Estimated by a model fitted to DFT

ML-estimated r2SCAN gives Se migration by the interstitial mechanism in C in Fd-3m (diamond-cubic, charge 0) a migration barrier of 4.9 eV.
ML-estimated r2SCAN predicts that P migration by the vacancy mechanism in La2O3 in P-3m1 (hexagonal, on O's site, paired with a vacancy of O, charge -1) has a migration barrier of 2.76 eV.
surrogate r2SCAN gives Cl interstitial migration in bixbyite yttrium(III) oxide (q = -1) a migration barrier of 1.54 eV.
estimated r2SCAN predicts that Sb interstitial migration in α-quartz germanium oxide (q = +1) has a migration barrier of 0.89 eV.